Estimates from a network trained on simulations for known or invented materials (not simulated directly).

Calculations on the point defect Si<sub>Ga</sub> in gallium aluminum oxide (GaAlO<sub>3</sub>) [R-3] with an ML model of the study of a defect (r²SCAN, against HSE06's band edges, with one trapped carrier's self-interaction removed) (remark: further charges may be stable) yield a defect formation enthalpy at mid-gap E<sub>F</sub> under the growth conditions most favourable to the defect of 0.3 eV.
Calculations on the point defect Al<sub>i</sub> in GeO (germanium monoxide) [P2<sub>1</sub>2<sub>1</sub>2<sub>1</sub>] with an ML model of the study of a defect (r²SCAN, against HSE06's band edges) (remark: further charges may be stable) yield a defect formation enthalpy at mid-gap E<sub>F</sub> under the growth conditions most favourable to the defect of 4.9 eV.
Calculations on Nb on Mo's site in YMo2SbO9 [C2/c] (in the growth that favours it most) with ML-r²SCAN with HSE06 band edges (remark: further charges may be stable) yield a formation energy with the Fermi level at midgap of 1.9 eV.
With an ML model of the study of a defect (r²SCAN+rVV10, against HSE06's band edges), we obtain for the point defect H<sub>i</sub> in magnesium mercury sulfide (MgHg<sub>2</sub>S<sub>3</sub>) [Imm2] (remark: further charges may be stable) a defect formation enthalpy at mid-gap E<sub>F</sub> under the growth conditions most favourable to the defect of 0.7 eV.